These calculated values have been blurred a little, so none is exact

{"formula": "diamond cubic silicon", "sg": "Fd-3m", "case": "interstitial Cr adjacent to a substitutional Sn dopant (Cr_{i}–Sn_{Si})", "xc": "approximate HSE06", "complex binding energy (isolated defects minus complex) for n-type limit, EF = Ec [eV]": 0.19}
{"formula": "hexagonal gallium nitride", "case": "Zn dopant on a Ga site adjacent to a Cd dopant on a Ga site (ZnGa–CdGa)", "xc": "approximate HSE06", "complex binding energy (isolated defects minus complex) for Cd_{Ga}^0 + Zn_{Ga}^0 -> (Cd_{Ga}-Zn_{Ga})^0 [eV]": 0.34}
{"formula": "wurtzite AlN", "sg": "P63mc", "case": "vacancy of Al next to a vacancy of N", "xc": "approximate HSE06", "remark": "v_Al can rearrange into a lower defect", "complex binding energy (isolated defects minus complex) for neutral defects [eV]": 5.36}
{"formula": "α-quartz germanium dioxide", "sg": "P3121", "case": "vacancy on the O sublattice adjacent to a N dopant on an O site (VO–NO)", "xc": "approximate HSE06", "remark": "N_O–v_O(+1) has rearranged away from the named sites", "complex binding energy (isolated defects minus complex) for N_{O}^0 + V_{O}^+1 -> (N_{O}-V_{O})^+1 [eV]": 3.05}
{"formula": "anatase TiO2", "sg": "I41/amd", "case": "vacancy of Ti next to interstitial H", "xc": "approximate HSE06", "remark": "the host may rearrange around v_Ti–H_i(+1); the host may rearrange around v_Ti(0)", "complex binding energy (isolated defects minus complex) for V_{Ti}^0 + H_{i}^+1 -> (V_{Ti}-H_{i})^+1 [eV]": 0.66}
{"formula": "zinc-blende aluminum arsenide", "case": "vacancy on the Al sublattice adjacent to a Te dopant on an As site (VAl–TeAs)", "xc": "approximate HSE06", "remark": "v_Al(+1) can rearrange into a lower defect; v_Al can rearrange into a lower defect", "complex binding energy (isolated defects minus complex) for p-type limit, EF = Ev [eV]": 0.61}
{"formula": "zinc-blende silicon carbide", "case": "vacancy on the Si sublattice adjacent to an Al dopant on a Si site (VSi–AlSi)", "xc": "approximate HSE06", "remark": "Al_Si–v_Si(0) can rearrange into a lower defect; Al_Si–v_Si can rearrange into a lower defect; Al_Si(0) may not be converged; v_Si can rearrange into a lower defect", "complex binding energy (isolated defects minus complex) for neutral defects [eV]": 0.2}
{"formula": "cubic indium phosphide", "sg": "F-43m", "case": "Si dopant on an In site adjacent to a Mg dopant on an In site (SiIn–MgIn)", "xc": "approximate HSE06", "complex binding energy (isolated defects minus complex) for EF = Ev + Eg/2 [eV]": 0.54}